Surrogate-model predictions

We ran estimated r2SCAN on migration of the tantalum interstitial in 4H-SiC (space group P6$_3$mc) (charge state +1) and found that its migration barrier is 2.34 eV.

We ran surrogate HSE06 on the Ti$_\text{Ga}$–Na$_\text{Ga}$ center in GaP (remark: shallow levels aren't counted) and found that its E$_{CBM}$ - E(1−/0) is 1.98 eV.

When the Zr$_\text{Cu}$–Cl$_\text{O}$ center in cuprite Cu$_2$O is calculated with ML-HSE06, the binding energy for Cl$_\text{O}^{•}$ + Zr$_\text{Cu}^{•}$ ⇌ (Cl$_\text{O}$-Zr$_\text{Cu}$)$^{••}$ (> 0 is attractive) is -0.51 eV.

When the Be$_\text{Si}$–As$_\text{Si}$ center in low quartz (SiO$_2$) is calculated with ML-HSE06 (remark: shallow levels aren't counted), the E(0/1+) - E$_{VBM}$ is 1.06 eV.

We ran ML-predicted HSE06 on Al on Hf's site next to Br on O's site in HfZrO4 (space group Pc) (an ordered alloy) (remark: shallow levels aren't counted) and found that its E(2+/3+) - E$_{VBM}$ is 0.66 eV.

We ran surrogate HSE06 on the Cu$_\text{i}$–Cu$_\text{Hf}$ center in monoclinic HfO$_2$ and found that its binding energy for Cu$_\text{Hf}$′ + Cu$_\text{i}^{••}$ ⇌ (Cu$_\text{Hf}$-Cu$_\text{i}$)$^{•}$ (> 0 is attractive) is 1.53 eV.

When Al on Ti's site next to In on Ti's site in anatase TiO2 (space group I41/amd) is calculated with ML-estimated HSE06 (remark: shallow levels aren't counted), the E(2−/0) - E$_{VBM}$ is 1.13 eV.

When the Cu$_\text{i}$–Ta$_\text{Ge}$ center in alpha-quartz GeO$_2$ (space group P3$_1$21) is calculated with ML-estimated HSE06, the binding energy for Ta$_\text{Ge}^{•}$ + Cu$_\text{i}$′ ⇌ (Ta$_\text{Ge}$-Cu$_\text{i}$)$^{×}$ (> 0 is attractive) is 1.67 eV.